Estimates, from a fitted model

compound | ML-estimated thermal conductivity [W/m·K]
Y3SnGe5 14.3
Rb2BaP2O7 1.15
Gd2.92Pb0.08Fe5O12 (Ia-3d, #230) 4.53
RhSeCl 7.2
ZrC0.14O0.86 10.7
KReCl4O2 1.04
Bi0.99Sc0.01VO4 1.98
SrMg(GeS3)2 1.15
Cu4.37GaSn0.63O7 3.25
K2Ba3(Sb2O7)2 2.52
Ca2Cu2PrS7Tl 0.88
SnS0.05Se0.95 1.29
KGd0.1Sm0.9S2 2.36
Rb0.7Cs0.3F 1.00
Cr1.82CuSn0.18S4 (Fd-3m, #227) 2.02
NiPSe 18.5
Lu4Mg7Se12S 1.79
Ta0.05Hf0.95C0.967 31.1
Er1.87Ca3.13Ge4 (Pnma, #62) 6.2
Ba2Al2O5 (Pbca, #61) 2.27
LiAl1.07Sn0.93P4 4.22
LaPTiO6 2.91
AgBiO2 1.75
ZnHfAs2 (I-42d, #122) 4.62
Al0.84In0.16As 13.4
GePbS2 (Pnma) 0.82
Li3Bi2I6Cl3 0.365
Ca2ErP2 8.9
NdNiGe (F-43m) 6.2
Tl0.95K0.05Cd2Se2 0.81
Lu6Sc4Si6S27 1.59
NiCdO2 8.6